ML estimates for possibly hypothetical materials (not calculations).

We ran ML-r2SCAN+rVV10 with HSE06 band edges on I-42d CuBSe<sub>2</sub>(101) covered by Fm-3m SrCl<sub>2</sub>(111) and found that its VBM of the film relative to the substrate is -3.3 eV. We ran ML-HSE06 on Li<sub>5</sub>BO<sub>4</sub> (Pbca, #61) and found that its predicted band gap E<sub>g</sub> is 7.2 eV. When the (2 1 1) surface of inverse perovskite AlSc<sub>3</sub>N is calculated with ML-PBEsol, the E<sub>vac</sub> − E<sub>F</sub> is 3.1 eV. We ran ML-r2SCAN+rVV10 with HSE06 band edges on a Fd-3m LaMg<sub>2</sub>(111)/P-43m Cu<sub>3</sub>TaS<sub>4</sub>(110) stack (remark: this method failed a lab check) and found that its n-type Schottky barrier height is 0.8 eV. When monolayer HfS2 on Hf(0001) is calculated with ML-r2SCAN+rVV10 with HSE06 band edges (remark: this method failed a lab check), the n-type Schottky barrier height is 0.4 eV. When Be<sub>3</sub>V/Al<sub>2</sub>O<sub>3</sub>, interfacial oxygen 4.5 nm⁻² is calculated with ML-r2SCAN (remark: a learned potential made the glass), the rigid work of separation is 2.4 J/m^2. We ran ML-r2SCAN with HSE06 band edges on the C<sub>O</sub> defect in Dy<sub>2</sub>O<sub>3</sub> (P-3m1, #164) (at the chemical potential limit most favorable to the defect) (remark: further charges may be stable) and found that its energy of defect formation with the Fermi level at the gap centre is 2.8 eV. We ran ML-HSE06 on the O<sub>Cl</sub> defect in BeCl<sub>2</sub> (Ibam, #72) (remark: further charges may be stable) and found that its (+/0) CTL above the VBM is 1.3 eV. We ran ML-r2SCAN+rVV10 on melt-quenched amorphous Sn<sub>0.55</sub>Zn<sub>0.45</sub>O<sub>x</sub> (remark: a learned potential made the glass) and found that its ΔE<sub>form</sub> is -1.7 eV per atom. When a Pm-3m ThTe(110)/Cmc2<sub>1</sub> Bi<sub>2</sub>GeO<sub>5</sub>(110) stack is calculated with ML-r2SCAN+rVV10 with HSE06 band edges (remark: this method failed a lab check), the n-type Schottky barrier height is 0.3 eV. We ran ML-r2SCAN+rVV10 on the neutral V<sub>Ta</sub> defect in TaS<sub>2</sub> (R3m, #160) (in the tantalum-rich limit) and found that its ΔE<sub>f</sub> is 5.8 eV. We ran ML-r2SCAN on CuBiS<sub>2</sub> (C2/m, #12) and found that its G-modulus is 19 GPa. We ran ML-r2SCAN on Rh<sub>3</sub>PuK<sub>3</sub>Se<sub>8</sub> (R-3m, #166) and found that its valence-band hole effective mass is 3.2 m_0. When P4<sub>2</sub>/mnm MoO<sub>2</sub>(001) on an I4/mcm Fe<sub>2</sub>B(101) substrate is calculated with ML-r2SCAN+rVV10 (remark: this method failed a lab check), the work of separation (WoS) is 2.9 J/m^2. We ran ML-r2SCAN+rVV10 on CdNaRbK<sub>6</sub>Te<sub>4</sub>S<sub>4</sub> (P2<sub>1</sub>, #4) and found that its average electron effective mass is 0.5 m_0. We ran ML-r2SCAN on the (0 0 1) surface of Sc<sub>5</sub>MgO<sub>10</sub> (P2<sub>1</sub>/m, #11) and found that its surface energy is 0.9 J/m^2. We ran ML-r2SCAN+rVV10 on HgC4N3H5Cl2 (P21/m) and found that its average electron effective mass is 1.3 m_0. When the (2 1 -1) surface of Zr<sub>3</sub>SiO<sub>8</sub> (P-1, #2) is calculated with ML-r2SCAN, the valence band maximum below the vacuum level is 7.2 eV. When the (0 0 1) surface of Au<sub>3</sub>Cu<sub>9</sub>InMg<sub>2</sub> (P4mm, #99) is calculated with an ML model of the study of adsorption in HSE06 (starting from r2SCAN+rVV10's structures), the sulfur adsorption energy calculated with the HSE06 hybrid functional is -0.8 eV. When the Al<sub>i</sub> defect in ordered Ga<sub>0.5</sub>Al<sub>0.5</sub>N (Pna2<sub>1</sub>, #33) is calculated with ML-HSE06 (remark: further charges may be stable), the (+/0) CTL above the VBM is 4.2 eV. When the (1 1 0) surface of In<sub>2</sub>ZnCo (P4<sub>2</sub>/mnm, #136) is calculated with ML-r2SCAN, the E<sub>vac</sub> − E<sub>F</sub> is 4.1 eV. We ran ML-r2SCAN on AgIrNa<sub>2</sub>H<sub>6</sub> (P-3m1, #164) and found that its electronic dielectric permittivity ε<sub>el</sub> (r2SCAN meta-GGA) is 3.7. We ran ML-r2SCAN+rVV10 on Mg<sub>2</sub>KCsO<sub>3</sub> (R-3m, #166) and found that its incompressibility is 67 GPa. We ran ML-HSE06 on the (2 1 0) surface of Nb<sub>3</sub>Ca<sub>2</sub>KO<sub>10</sub> (P2<sub>1</sub>, #4) (from the bulk band edges) and found that its valence band maximum below the vacuum level is 7.2 eV. When SrSeO4·H2O (C2/c) (at 300 K) is calculated with ML-r2SCAN, the phonon thermal conductivity of the isotopically pure crystal is 1.7 W m⁻¹ K⁻¹. When R-3m RbTmS2(0001) on R-3m NaYS2(0001) is calculated with ML-r2SCAN+rVV10 with HSE06 band edges (remark: 4f levels left out), the VBM of the film relative to the substrate is 0.3 eV. We ran ML-r2SCAN on melt-quenched amorphous silicon-nitrogen-hydrogen (66 at.% Si, 7 at.% N and 27 at.% H, ρ = 2.014 g/cm³) (remark: a learned potential made the glass) and found that its dielectric constant κ (static) is 12. When the H<sub>i</sub> defect in CaLiSb (Pnma, #62) is calculated with an ML model of the study of a defect (r2SCAN+rVV10, against HSE06's band edges) (remark: further charges may be stable), the defect formation energy at mid-gap under the most favorable growth conditions is 1.1 eV. We ran ML-r2SCAN+rVV10 on Im-3m Na(110) on an I-4 Cu<sub>2</sub>ZnSnS<sub>4</sub>(100) substrate (remark: this method failed a lab check) and found that its work of separation (WoS) is 1.6 J/m^2. We ran ML-r2SCAN with HSE06 band edges on Ga<sub>2</sub>AsP(001) covered by BaGe (remark: this method failed a lab check) and found that its n-type Schottky barrier height is 1.0 eV. We ran ML-r2SCAN on the (1 1 0) surface of Pd<sub>3</sub>SmS<sub>4</sub> (Pm-3n, #223) and found that its surface energy is 0.9 J/m^2. We ran ML-r2SCAN+U on Tl2VCr2P3O16 (P4/mmm) and found that its E<sub>f</sub> is -2.1 eV per atom.